AsPPbN₄ [Pnma] | ML-r2SCAN | mean electron effective mass 0.70 m_e
RhOF [P42/m] | ML-r²SCAN+U | mean electron effective mass 2.52 m_e
SiBrCl2 [C2/m] | ML-r²SCAN+rVV10 | mean electron effective mass 1.08 m_e
Cs2Si6H6 [Fm-3m] | ML-r2SCAN | mean electron effective mass 0.35 m_e
NpW₂Se₂Te₄ [R3m] | ML-r²SCAN+rVV10 | mean electron effective mass 3.1 m_e
Rb2Gd2TeSe3 [P-4] | ML-r²SCAN+rVV10 | mean electron effective mass 0.88 m_e
Li6O2(O2) [P3m1] | ML-r2SCAN | mean electron effective mass 1.71 m_e
Ba₂S₃O₈ [C2/c] | ML-r2SCAN | mean electron effective mass 4.6 m_e
HgGa2O4 [Fd-3m] | ML-HSE06 with spin-orbit coupling where it matters, over all directions | mean electron effective mass 0.191 m_e
Na₂USb₂P₆ [C2/m] | ML-r²SCAN+rVV10 | mean electron effective mass 10.2 m_e
AgV2O6 [C2/c] | ML-r2SCAN | mean electron effective mass 4.7 m_e
BaLaMnBO₆ [P1̄] | ML-r²SCAN+U | mean electron effective mass 1.64 m_e
KTlCu2F8 [I422] | ML-r2SCAN | mean electron effective mass 3.1 m_e
KNbBr₆ [F4̄3m] | ML-r²SCAN+rVV10 | mean electron effective mass 1.48 m_e
Hg₃In₂Se₆ [C2] | ML-r²SCAN+rVV10 | mean electron effective mass 0.090 m_e
ScBeAsS [P21/m] | ML-r²SCAN+rVV10 | mean electron effective mass 0.52 m_e
RbBi₃O₄Br₂ [Amm2] | ML-r2SCAN | mean electron effective mass 0.50 m_e
RbBeNiMoF₈ [R3̄] | ML-r²SCAN+U | mean electron effective mass 26.7 m_e
γ-CaSO₄ [P6₂22] | ML-r²SCAN+rVV10 | mean electron effective mass 0.59 m_e
C₆H₂₄Br₆N₃Sb [P1̄] | ML-r²SCAN+rVV10 | mean electron effective mass 2.15 m_e
SrMg₂MnSe₄ [Cmcm] | ML-r2SCAN | mean electron effective mass 0.81 m_e
Mg₆TeS₅ [C2/m] | ML-r2SCAN | mean electron effective mass 0.36 m_e
Au₂InCrO₆ [C2/c] | ML-r2SCAN | mean electron effective mass 1.97 m_e
TlYBr₄ [P2/m] | ML-r²SCAN+rVV10 | mean electron effective mass 1.18 m_e